Values estimated by a neural network for known or invented materials (not first-principles results):

Calculations on Ca₂Ni₂V₃ in C2/m with ML-r2SCAN yield an imaginary dielectric function ε2 (interband only) at 5 eV of 5.2.
Calculations on Sr₃Co₂Sn₄ in C2/m with ML-r2SCAN yield an imaginary dielectric function ε2 (interband only) at 5 eV of 6.5.